Estimates from a network trained on simulations for real and hypothetical materials (not first-principles results):

We ran ML-r²SCAN+rVV10 on amorphous Sn–Si–S (3 at.% Sn, 30 at.% Si and 67 at.% S) (remark: a learned potential made the glass) and found that its Young modulus is 12 GPa.

We ran ML-r²SCAN on a dilute Ni solute in Ag (space group P63/mmc) and found that its E_sol relative to the pure solute element is 0.9 eV.

When Zr on Y's site in YOF (space group P4/nmm) is calculated with ML-r²SCAN with HSE06 band edges (remark: further charges may be stable), the acceptor ionization energy (0/1-) is 5.8 eV.

When an In2Te3(0001) slab (space group R-3m) is calculated with ML-r²SCAN, the γ_surf is 0.1 J m⁻².

We ran ML-r²SCAN on Ag5Co2Cu5 (space group Cm) and found that its Drude plasma frequency is 5.3 eV.

We ran ML-r²SCAN on Al2ScErO6 (space group C2/m) and found that its high-frequency dielectric constant ε_∞ (r2SCAN) is 3.6.

When a Pt(111) coating on CoSi2(111) (fluorite structure) is calculated with ML-r²SCAN+rVV10 (remark: this method failed a lab check), the work of separation is 4.2 J m⁻².

We ran ML-r²SCAN+rVV10 on Hf2ThSi2 (space group Pmma) and found that its shear modulus μ is 79 GPa.